{"compound": "Cu2Fe3S10", "space_group": "P1", "method": "ML-r2SCAN", "predicted Eg [eV]": 0.00}
{"compound": "CaAl2Si2O8", "space_group": "P-3", "method": "ML-r2SCAN", "predicted Eg [eV]": 5.65}
{"compound": "LiZn7V8O32", "space_group": "Pmma, No. 51", "method": "ML-r2SCAN", "predicted Eg [eV]": 0.00}
{"compound": "RbAcSnO3", "space_group": "C2/m, No. 12", "method": "ML-r2SCAN", "predicted Eg [eV]": 2.21}
{"compound": "C4H10Bi", "space_group": "P2_1/c, No. 14", "method": "ML-r2SCAN", "predicted Eg [eV]": 2.85}
{"compound": "SbRuO4", "space_group": "C2/c, No. 15", "method": "ML-r2SCAN", "predicted Eg [eV]": 0.11}
{"compound": "Hf2Re3Al5", "space_group": "Cmmm, No. 65", "method": "ML-r2SCAN", "predicted Eg [eV]": 0.00}
{"compound": "DyPt2B2", "space_group": "C2/c, No. 15", "method": "ML-r2SCAN", "remark": "4f levels left out", "predicted Eg [eV]": 0.00}
{"compound": "InCo2Te8Os6Au3", "space_group": "I4/mmm, No. 139", "method": "ML-r2SCAN", "predicted Eg [eV]": 0.00}
{"compound": "PuHf2TiC4", "space_group": "P3, No. 143", "method": "ML-r2SCAN", "predicted Eg [eV]": 0.00}
{"compound": "Al3Si4Sb3", "space_group": "P1, No. 1", "method": "ML-r2SCAN+rVV10", "predicted Eg [eV]": 0.73}
{"compound": "Ti2IrGa2", "space_group": "I4/mmm, No. 139", "method": "ML-r2SCAN", "predicted Eg [eV]": 0.00}